Calculated results with some random noise added

monoclinic ZrO2, first-neighbour pair formed by La occupying one Zr site and Cl at a site normally held by O
functional: approximate HSE06
complex binding energy, Cl_O(+2) + La_Zr(0) → Cl_O–La_Zr(+2): 1.03 eV

wurtzite BeO, Ge interstitial, q = +4
functional: approximate r2SCAN
remark: In r2SCAN another form that isn't compact lies up to 0.2 eV below the one that the barrier counts from
hopping barrier for long-range diffusion (in all three dimensions): 2.86 eV

4H-SiC, substitutional C on the Si sublattice paired with a N_i interstitial
functional: approximate HSE06
remark: C_Si–N_i(+1) can rearrange into a lower defect; the host may rearrange around C_Si–N_i(+1); C_Si–N_i can rearrange into a lower defect; N_i can rearrange into a lower defect
binding energy (positive if they attract) (C_Si(0) + N_i(+1) → C_Si–N_i(+1)): 2.69 eV

alpha-quartz SiO2, C on O's site next to Hf on Si's site
functional: approximate HSE06
remark: C_O–Hf_Si(-1) has rearranged away from the named sites; C_O–Hf_Si(-2) has rearranged away from the named sites
transition level above valence band (-1/-2): 5.16 eV

Al2O3 (C2/m), interstitial Fe atom carrying total charge +3, θ-phase, unpaired electrons: 5
functional: approximate HSE06
migration barrier (along [0 1 0]): 0.76 eV

c-Si, complex of the V_Si defect and the O interstitial at nearest-neighbour separation
functional: approximate HSE06
transition level above valence band (+1/0): 0.18 eV

germanium, In substituting for Ge paired with substitutional Si on the Ge sublattice
functional: approximate HSE06
E_B (neutral): -0.01 eV

wurtzite GaN, F interstitial beside Mn substituting for Ga
functional: approximate HSE06
remark: Mn_Ga–F_i can rearrange into a lower defect; F_i can rearrange into a lower defect
binding energy for Mn_Ga(0) + F_i(-1) → Mn_Ga–F_i(-1): 0.87 eV

rutile SnO2 (P42/mnm), In on the Sn site paired with a vacant O site
functional: approximate HSE06
defect-pair binding energy for In_Sn(-1) + v_O(+2) → In_Sn–v_O(+1): 1.07 eV

h-BN, magnesium on the boron site
functional: approximate HSE06
transition level above valence band (+1/0): 1.13 eV

HfZrO4 (Pc), Al in place of one Zr atom next to Mg at a Hf site, an ordered alloy
functional: approximate HSE06
remark: the host may rearrange around Al_Zr–Mg_Hf(0); the host may rearrange around Al_Zr–Mg_Hf(-1); Al_Zr–Mg_Hf can rearrange into a lower defect
(0/-1) level measured from the valence band maximum: 0.88 eV

baddeleyite-type HfO2, one La atom in place of a host Hf atom in the first coordination shell of substitutional Ca on the Hf site
functional: approximate HSE06
energy released by the reaction Ca_Hf(-2) + La_Hf(-1) → Ca_Hf–La_Hf(-3): -0.14 eV

Sc2O3, Ta_int in the +2 charge state, bixbyite, unpaired electrons: 3
functional: approximate HSE06
remark: If the spin changes on the way, to 1 unpaired electrons, the barrier in r2SCAN could be as low as 2.02 eV; If the spin changes on the way, to 1 unpaired electrons, the barrier in HSE06 could be as low as 2.12 eV
diffusion barrier (in all three dimensions): 2.23 eV

cubic In2O3, Ge at a site normally held by In directly beside N on the O sublattice
functional: approximate HSE06
remark: the host may rearrange around Ge_In–N_O(+5); Ge_In–N_O(+5) may not be converged
thermodynamic charge transition level (+5/+3) from the valence band: 0.16 eV

hexagonal La2O3 (P-3m1), F_O substitutional defect directly beside N occupying one O site
functional: approximate HSE06
energy gain upon F_O(-1) + N_O(-1) → F_O–N_O(-2): -0.46 eV

hafnon, HfSiO4, Si on Hf's site next to Si on Hf's site
functional: approximate HSE06
remark: Si_Hf–Si_Hf(+4) may not be converged; the host may rearrange around Si_Hf(+2)
binding energy evaluated at the valence band's top: 1.18 eV

zinc-blende GaAs (F-43m), Ga_As-Sn_Ga complex
functional: approximate HSE06
remark: Ga_As–Sn_Ga(+1) can rearrange into a lower defect; Ga_As–Sn_Ga(0) can rearrange into a lower defect
+1/0 ionization level above the VBM: 0.69 eV

beta-Ga2O3 (C2/m), complex of the Sn_Ga substitutional defect and C on the O sublattice at nearest-neighbour separation
functional: approximate HSE06
remark: C_O–Sn_Ga(+5) may not be converged; C_O(+5) may not be converged
binding energy (positive if they attract) (Fermi level at the host's own trapped hole's level): -1.56 eV

ZnS (F-43m), interstitial Ti atom in the +2 charge state, zinc-blende, unpaired electrons: 2
functional: approximate HSE06
kinetic barrier to long-range diffusion (in all three dimensions): 1.07 eV

zircon, ZrSiO4, Na(i) with charge +1
functional: approximate HSE06
energy barrier for diffusion (excluding formation) (along [0 0 1]): 0.13 eV

2H-AlN, Li occupying one Al site with Li on the Al sublattice as its nearest neighbour
functional: approximate HSE06
remark: the host may rearrange around Li_Al–Li_Al(0); Li_Al–Li_Al can rearrange into a lower defect
binding energy of the neutral pair: 1.26 eV

wurtzite ZnO, complex of the Mg_Zn substitutional defect and a vacancy left by a missing O atom at nearest-neighbour separation
functional: approximate HSE06
neutral complex dissociation energy: -0.72 eV

orthorhombic Si2N2O, H at an interstitial site as a nearest neighbour of the F_O substitutional defect
functional: approximate HSE06
remark: the host may rearrange around F_O–H_i(0)
pair binding energy at total charge 0: 2.69 eV

zinc-blende AlAs, Sb_As with a neighbouring V_As in the +1 charge state
functional: approximate r2SCAN
remark: The lowest form's or the saddle's largest moves, in the smaller cell and then in HSE06, add up to over 0.8 Å, so HSE06's value is less sure
long-range migration barrier (in all three dimensions): 2.68 eV